Surrogate-model predictions

formula; space group; system; theory; remark; result
monoclinic ZrO2; -; F-O pair (F_i–O_i); surrogate HSE06; shallow levels aren't counted; (+1/-1) defect level above the top of the valence band 1.48 eV
wurtzite GaN; #186; Lu-Mn pair (Lu_Ga–Mn_Ga); ML-predicted HSE06; shallow levels aren't counted; (0/-1) defect level above the top of the valence band 1.73 eV
hexagonal La2O3; P-3m1; Cl on O's site next to interstitial Li; ML-HSE06; shallow levels aren't counted; (0/-1) defect level above the top of the valence band 5.11 eV
β-Si3N4; #176; Li-vacancy pair (Li_Si–Va_Si); surrogate HSE06; shallow levels aren't counted; (-5/-6) defect level above the top of the valence band 3.84 eV
wurtzite AlN; #186; C-Zn pair (C_Al–Zn_Al); ML-predicted HSE06; shallow levels aren't counted; (+1/0) defect level above the top of the valence band 0.97 eV
C; Fd-3m; N on C's site next to interstitial Cu; ML-HSE06; shallow levels aren't counted; (+2/+1) defect level above the top of the valence band 0.94 eV
polar orthorhombic HfO2; #29; F-Cu pair (F_O–Cu_i); ML-estimated HSE06; shallow levels aren't counted; (+2/0) defect level above the top of the valence band 4.67 eV
4H-SiC; P63mc; As on Si's site next to Mn on Si's site; ML-estimated HSE06; shallow levels aren't counted; (+2/+1) defect level above the top of the valence band 0.47 eV
zinc-blende GaAs; F-43m; I on As's site next to Se on As's site; surrogate HSE06; shallow levels aren't counted; (+3/+1) defect level above the top of the valence band 0.97 eV
diamond cubic Si; Fd-3m; Pd on Si's site next to interstitial Co; ML-predicted HSE06; shallow levels aren't counted; (+1/0) defect level above the top of the valence band 0.48 eV
θ-Al2O3; #12; S-Co pair (S_O–Co_i); ML-HSE06; shallow levels aren't counted; (0/-1) defect level above the top of the valence band 5.96 eV
beta-Ga2O3; C2/m; Mn on Ga's site next to interstitial K; ML-HSE06; shallow levels aren't counted; (+1/0) defect level above the top of the valence band 2.32 eV
InGaZnO4; #10; Ti-vacancy pair (Ti_Ga–Va_Ga), an ordered alloy; estimated HSE06; shallow levels aren't counted; (-1/-2) defect level above the top of the valence band 1.31 eV
α-quartz SiO2; P3221; Fe on Si's site next to Ge on Si's site; ML-predicted HSE06; shallow levels aren't counted; (0/-1) defect level above the top of the valence band 2.27 eV
hafnon (HfSiO4); -; Sn-Zr pair (Sn_Hf–Zr_Si); estimated HSE06; shallow levels aren't counted; (0/-2) defect level above the top of the valence band 5.13 eV
ZnTe; #216; Cr-H pair (Cr_i–H_i); ML-predicted HSE06; shallow levels aren't counted; (0/-1) defect level above the top of the valence band 1.4 eV